ML-DFT-r2SCAN predicts that a neutral vacancy on the zinc sublattice in Sr2Zn6Cu9Ni15 [C222] (under zinc-rich conditions) has a formation enthalpy of 1.94 eV.
ML-DFT-r2SCAN gives a neutral vacancy on the hafnium sublattice in Hf8C5 [R-3m] (under hafnium-rich conditions) a formation enthalpy of 4.79 eV.
ML-r2SCAN+rVV10 gives a neutral Te vacancy in AlRh3Te2S3 [P212121] (Te-rich) a formation enthalpy of 3.14 eV.
ML-DFT-r2SCAN predicts that a neutral vacancy on the rhodium sublattice in SrRh2P2 [P4/nmm] (under rhodium-rich conditions) has a formation enthalpy of 1.27 eV.
ML-DFT-r2SCAN predicts that a neutral Sc vacancy in Sc2VO2 [I4/mmm] (Sc-rich) has a formation enthalpy of 2.37 eV.
ML-DFT-r2SCAN predicts that a neutral vacancy on the copper sublattice in CuPdSe4 [P2/m] (under copper-rich conditions) has a formation enthalpy of 1.08 eV.
ML-r2SCAN+rVV10 gives a neutral vacancy on the sulfur sublattice in CdZnS2 [P-4m2] (under sulfur-rich conditions) a formation enthalpy of 3.05 eV.
ML-DFT-r2SCAN predicts that a neutral vacancy on the oxygen sublattice in LiBiU2O8 [P2/c] (under oxygen-rich conditions) has a formation enthalpy of 3.26 eV.
ML-r2SCAN+rVV10 predicts that a neutral vacancy on the platinum sublattice in Pt3Hf4SnS16 [R-3m] (under platinum-rich conditions) has a formation enthalpy of 4.16 eV.
ML-DFT-r2SCAN gives a neutral vacancy on the scandium sublattice in ScMn2B4 [Immm] (under scandium-rich conditions) a formation enthalpy of 4.85 eV.
ML-DFT-r2SCAN gives a neutral vacancy on the gallium sublattice in Na2GaPt3 [R-3m] (under gallium-rich conditions) a formation enthalpy of 2.28 eV.
ML-DFT-r2SCAN gives a neutral vacancy on the yttrium sublattice in Y3NbO7 [P-1] (under yttrium-rich conditions) a formation enthalpy of 12.82 eV.
ML-DFT-r2SCAN gives a neutral vacancy on the cobalt sublattice in SrCo2Si [R-3m] (under cobalt-rich conditions) a formation enthalpy of 0.98 eV.
ML-DFT-r2SCAN predicts that a neutral Br vacancy in Tm6As5Br [C2/m] (Br-rich) has a formation enthalpy of 3.65 eV.
ML-DFT-r2SCAN gives a neutral vacancy on the oxygen sublattice in FeW2O6 [Immm] (under oxygen-rich conditions) a formation enthalpy of 5.03 eV.
ML-DFT-r2SCAN gives a neutral O vacancy in RbAlSi3O8 [Cm] (O-rich) a formation enthalpy of 5.63 eV.